Predictions of a model fitted to DFT for possibly hypothetical materials (not first-principles results)

- Cd$_{2}$Eu (space group No. 74): ML-r²SCAN log moment slope with log volume 0.01
- Pt$_{2}$Pd$_{6}$Cr (space group No. 111): ML-r²SCAN log moment slope with log volume 1.02